{"compound": "AsO3Sb4", "space_group": "I4/mmm, tetragonal", "system": "(1 0 0) facet", "method": "ML-DFT-r2SCAN", "work function φ [eV]": 4.13}
{"compound": "spinel AgIn5S8", "system": "Sn_In defect, in the growth environment that most promotes this defect", "method": "ML-r2SCAN with HSE06 band edges", "remark": "further charges may be stable", "defect formation energy with EF halfway between the VBM and CBM [eV]": -0.59}
{"compound": "Al2S2Te", "space_group": "I4_1md, tetragonal", "method": "ML-DFT-r2SCAN", "lattice contribution to the thermal conductivity at 300 K (directional average, single isotope per element, r2SCAN + BTE) [W/mK]": 5.4}
{"compound": "Ba4PtTe3", "space_group": "Cmmm, orthorhombic", "system": "V_Pt^{0} defect, under platinum-rich conditions", "method": "ML-DFT-r2SCAN", "formation energy E_f [eV]": 1.47}
{"compound": "AlSb/In0.0625Ga0.9375As0.1875Sb0.8125 heterojunction, coherently strained to (001)-oriented InAs", "method": "ML-HSE06 + spin-orbit coupling", "remark": "this method failed a lab check", "conduction band offset (In0.0625Ga0.9375As0.1875Sb0.8125 relative to AlSb) [eV]": -0.65}
{"compound": "film of BeO(10-10) (P6_3mc) on TiO2(110) (P4_2/mnm)", "method": "ML-r2SCAN+rVV10", "remark": "this method failed a lab check", "work of separation [J/m²]": 0.68}
{"compound": "KSe4SrTa", "space_group": "P2_1/m, monoclinic", "system": "Li_Sr defect", "method": "ML-DFT-HSE06", "remark": "further charges may be stable", "(0/−) thermodynamic transition level above the valence band edge [eV]": 0.50}
{"compound": "Nb3S4", "space_group": "P6_3mc, hexagonal", "system": "(11-20) facet", "method": "ML-RPBE", "ΔE_S (RPBE) [eV]": -1.58}
{"compound": "AsPSiZn", "space_group": "Cc, monoclinic", "method": "ML-DFT-r2SCAN", "predicted bandgap [eV]": 1.42}
{"compound": "O5Sr3Zn2", "space_group": "Immm, orthorhombic", "system": "(1 0 7) facet", "method": "ML-DFT-r2SCAN", "surface formation energy [J/m²]": 0.91}
{"compound": "interface between amorphous Al0.7P0.3O1.31N0.33 and 4H-SiC", "method": "ML-r2SCAN with hybrid band edges", "remark": "a learned potential made the glass; this method failed a lab check", "conduction band offset (Al0.7P0.3O1.31N0.33 relative to 4H-SiC) [eV]": 1.74}
{"compound": "Ag2O(110) (Pn-3m) covered by Rb2Se(110) (Fm-3m)", "method": "ML-r2SCAN+rVV10 with HSE06 band edges", "valence band offset (Rb2Se relative to Ag2O) [eV]": -0.26}
{"compound": "Be12Ca3GeLi2N12", "space_group": "P-31m, trigonal", "method": "ML-DFT-HSE06", "predicted bandgap [eV]": 3.91}
{"compound": "film of AlF3(11-20) (R-3c) on RbErS2(10-11) (R-3m)", "method": "ML-r2SCAN+rVV10", "remark": "this method failed a lab check", "work of separation [J/m²]": 0.70}
{"compound": "CdCu2S4Sn", "space_group": "P6_3mc, hexagonal", "method": "ML-HSE06 with spin-orbit coupling", "predicted bandgap [eV]": 0.94}
{"compound": "SiBaOxNy glass (Si:Ba = 90:10, O:N = 49:51)", "method": "ML-r2SCAN+rVV10", "remark": "a learned potential made the glass", "Young's modulus (Y) [GPa]": 129}
{"compound": "As2Cu6Hf2P8S3", "space_group": "I4/mmm, tetragonal", "method": "ML-DFT-HSE06", "remark": "without LO-TO splitting", "highest Γ-point phonon frequency [1/cm]": 488}
{"compound": "Hf0.69Al0.23Ta0.08O1.925 glass", "method": "ML-r2SCAN+rVV10", "remark": "a learned potential made the glass", "formation energy [eV atom⁻¹]": -3.57}
{"compound": "Ge2MnNi3", "space_group": "P-3m1, trigonal", "system": "(0001) facet", "method": "ML-DFT-r2SCAN", "work function φ [eV]": 4.40}
{"compound": "As2Gd2O15SSn2", "space_group": "C2/c, monoclinic", "method": "ML-DFT-HSE06", "predicted bandgap [eV]": 4.96}
{"compound": "amorphous Si82Zr14La4 oxynitride with 38% N", "method": "ML-DFT-HSE06", "remark": "a learned potential made the glass", "predicted band gap (tail states included) [eV]": 3.72}
{"compound": "GaMg7NiRh", "space_group": "Pc, monoclinic", "method": "ML-DFT-r2SCAN", "plasma frequency ωp [eV]": 4.03}
{"compound": "Cr3B2", "space_group": "P4/mbm", "system": "B migration by the vacancy mechanism, path: the easiest", "method": "ML-r2SCAN on a learned potential's paths", "Em [eV]": 1.81}
{"compound": "Be16N32P7SbTl8", "space_group": "Cm, monoclinic", "system": "(1 0 0) facet", "method": "ML-DFT-r2SCAN", "surface formation energy [J/m²]": 1.04}